Values estimated by a neural network for known or invented materials (not first-principles results)

| Formula | Functional | n-type SBH [eV] |
|---|---|---|
| Pb(001) on SiO2(111) (α-cristobalite structure) | ML-r2SCAN+rVV10 with HSE06 band edges | 4.65 |
| Pd(001)/wolframite-type InTaO4(−111) stack | ML-r2SCAN+rVV10 with HSE06 band edges | 2.49 |
| Ta(110)/orthorhombic perovskite-type LaInO3(100) stack | ML-r2SCAN+rVV10 with HSE06 band edges | 0.65 |
| Cu3Au(111)/β-NaFeO2-type MgSiN2(100) stack | ML-r2SCAN+rVV10 with HSE06 band edges | 3.42 |